Machine-learning estimates, not calculations

formula, space group, case, method, remark, result
gallium nitride (GaN), -, As–F complex (As_N–F_N), ML-predicted HSE, shallow levels aren't counted, (2+/0) transition level above the valence band 2.37 eV
zinc oxide (ZnO), -, As–Cl complex (As_Zn–Cl_O), ML-predicted HSE, -, binding energy (positive if bound) for neutral pair from neutral constituents -0.54 eV
zinc-blende SiGe, -, "As–Mn complex (As_Ge–Mn_i), modeled as an ordered alloy", ML-estimated HSE, -, binding energy (positive if bound) for As_Ge¹⁺ + Mn_i⁰ → (As_Ge–Mn_i)¹⁺ 0.13 eV
germanium (Ge), -, "migration of the Ta_Ge–Vac_Ge pair, singly negative", estimated HSE, -, migration barrier 1.84 eV
CaF2, Fm-3m, "Sc migration by the interstitial mechanism, fluorite-type, charge +3", ML-predicted HSE, -, migration barrier 2.53 eV
α-alumina, #167, Mg–Sc complex (Mg_Al–Sc_Al), ML-HSE, shallow levels aren't counted, (1+/0) donor level below the conduction band 7.77 eV
ZnTe, F-43m, "Co migration by the interstitial mechanism, zinc-blende, charge 0", ML-predicted HSE, -, migration barrier 0.25 eV
4H-silicon carbide, -, Al–Al complex (Al_C–Al_Si), surrogate HSE, -, binding energy (positive if bound) for Al_C⁰ + Al_Si¹⁻ → (Al_C–Al_Si)¹⁻ 0.22 eV